Neural-network predictions for possibly hypothetical materials (not simulated directly).

[ML-DFT (PBEsol)] TiTa3Ge2(110) [Cmmm]: workfunction = 4.21 eV
[ML-DFT (r2SCAN)] Ca2PdAs2 [P63/mmc]: bulk modulus B = 62 GPa
[ML-DFT (r2SCAN)] a-HfO2/Cr3Mo interface (remark: a learned potential made the glass): unrelaxed W_sep = 2.99 J m-2
[ML-DFT (r2SCAN)] AgBiTe2 [I-42d]: r2SCAN-BTE orientationally averaged lattice thermal conductivity at room temperature in the isotopically pure limit = 0.52 W m⁻¹ K⁻¹